# Properties predicted by machine learning for possibly hypothetical materials

ML-r²SCAN run on amorphous BNaGeSiOx (B:Na:Ge:Si = 38:29:17:16) (remark: a learned potential made the glass) finished: static dielectric constant = 5.54
ML-r²SCAN run on amorphous Y37B24Si21Al18 oxynitride with 23% N (remark: a learned potential made the glass) finished: static dielectric constant = 11.3
ML-r²SCAN run on amorphous HfTaNbOx (Hf:Ta:Nb = 69:23:8) (remark: a learned potential made the glass) finished: static dielectric constant = 19.4
ML-r²SCAN run on amorphous Al-Zr-Si-O-N (cation ratio Al:Zr:Si = 90:6:4, N/(N+O) = 0.5) (remark: a learned potential made the glass) finished: static dielectric constant = 10.4
ML-r²SCAN run on amorphous Ti-Nb-O-N (cation ratio Ti:Nb = 57:43, N/(N+O) = 0.49) (remark: a learned potential made the glass) finished: static dielectric constant = 34.9
ML-r²SCAN run on amorphous AlSiZrOx (Al:Si:Zr = 50:43:7) (remark: a learned potential made the glass) finished: static dielectric constant = 6.65
ML-r²SCAN run on amorphous Al-Si-B-O-N (cation ratio Al:Si:B = 64:25:11, N/(N+O) = 0.5) (remark: a learned potential made the glass) finished: static dielectric constant = 8.5
ML-r²SCAN run on amorphous Nb43Te23Hf18Zr16 oxide (remark: a learned potential made the glass) finished: static dielectric constant = 20.8
ML-r²SCAN run on amorphous ZrHfLaOx (Zr:Hf:La = 42:38:20) (remark: a learned potential made the glass) finished: static dielectric constant = 22.4
ML-r²SCAN run on amorphous Ge-B-O-N (cation ratio Ge:B = 50:50, N/(N+O) = 0.28) (remark: a learned potential made the glass) finished: static dielectric constant = 5.92
ML-r²SCAN run on amorphous GeBYOx (Ge:B:Y = 50:32:18) (remark: a learned potential made the glass) finished: static dielectric constant = 8.0
ML-r²SCAN run on amorphous indium tantalum oxide (Ta/(In+Ta) = 0.19) (remark: a learned potential made the glass) finished: static dielectric constant = 17.9
ML-r²SCAN run on amorphous TiNbOx (Ti:Nb = 74:26) (remark: a learned potential made the glass) finished: static dielectric constant = 30.4
ML-r²SCAN run on amorphous Ta66Si34 oxynitride with 47% N (remark: a learned potential made the glass) finished: static dielectric constant = 17.1
ML-r²SCAN run on amorphous B-Si-Al-O-N (cation ratio B:Si:Al = 53:36:11, N/(N+O) = 0.5) (remark: a learned potential made the glass) finished: static dielectric constant = 5.38
ML-r²SCAN run on amorphous yttrium niobium oxide (Nb/(Y+Nb) = 0.2) (remark: a learned potential made the glass) finished: static dielectric constant = 20.4